Values estimated by a neural network:

| Crystal | Space group | Method | Average elastic wave velocity v$_{m}$ [km/s] |
|---|---|---|---|
| Pd1 Sb4 Y2 Zn3 | #44 | ML-DFT (r2SCAN) | 2.10 |
| Ag2 Mg4 O19 P4 Sc2 | #2 | ML-DFT (r2SCAN) | 4.17 |